Surrogate-model predictions

crystal & space group & system & theory & remark & ε(+1/+2) − E$_{v}$ [eV] \\
\hline
monoclinic hafnia & P2$_{1}$/c & iron dopant on a hafnium site paired with a rhenium dopant on a hafnium site & ML-HSE & shallow levels aren't counted & 2.07 \\